# ML estimates for possibly hypothetical materials (not calculations)

When Au2 Rh1 Sn1 in P4/mmm is calculated with ML-DFT-r2SCAN, the bulk modulus is 156 GPa.
When Al8 Co7 Cu1 Nb8 in P4/mmm is calculated with ML-DFT-r2SCAN, the bulk modulus is 172 GPa.
We ran ML-DFT-PBEsol on Fe1 Pt3 Si2 in P2<sub>1</sub>/m and found that its bulk modulus is 217 GPa.
We ran ML-r²SCAN+rVV10 on Ba2 Bi3 in Immm and found that its bulk modulus is 35.5 GPa.